Machine-learning estimates, not calculations

| compound | method | remark | result |
|---|---|---|---|
| P-4m2 AlInP2(100) [zincblende (110)] on Cmc21 Bi2GeO5(100) | surrogate r²SCAN+rVV10 | - | separation work 1.77 J m-2 |
| I4/mcm Ta5Si3(110) on R-3 ZnPtF6(01-12) | surrogate r²SCAN+rVV10 | this method failed a lab check: work of separation | separation work 3.89 J m-2 |
| P42/mnm RuIn3(001) on Pnma Sr3GeO(010) | surrogate r²SCAN+rVV10 | - | separation work 1.56 J m-2 |
| Sn(100) on Sn-ended Ti2SnC(0001) | surrogate r²SCAN+rVV10 | this method has passed no lab check, and failed one on pairs that react | ideal work of separation (W_sep) 1.42 J m-2 |
| Fm-3m LaSe(100) on I41/amd MoB(001) | surrogate r²SCAN+rVV10 | - | separation work 2.16 J m-2 |
| Ni3N(10-11) [P6322] on top of BaNbO3(100) [Pm-3m] | surrogate r²SCAN+rVV10 | - | separation work 2.93 J m-2 |
| Sr(111) on YVO4(110) | surrogate r²SCAN+rVV10 | this method failed a lab check: a work of adhesion's change between two substrates | ideal work of separation (W_sep) 1.16 J m-2 |
| SrH2(100) [Pnma] on top of MoO3(100) [Pnma] | surrogate r²SCAN+rVV10 | - | separation work 1.39 J m-2 |
| Pd(111) on BaO-ended BaZrO3(001) | surrogate r²SCAN+rVV10 | this method failed a lab check: a work of adhesion's change between two substrates | ideal work of separation (W_sep) 1.03 J m-2 |
| YPd3(110) [Pm-3m] on top of VH2(110) [Fm-3m] | surrogate r²SCAN+rVV10 | - | separation work 3.07 J m-2 |
| FeRh(111) [Pm-3m] on top of YCu5(11-21) [P6/mmm] | surrogate r²SCAN+rVV10 | - | separation work 3.24 J m-2 |
| I4/mcm TiSb2(101) on Fdd2 Y3Ge5(010) | surrogate r²SCAN+rVV10 | - | separation work 1.54 J m-2 |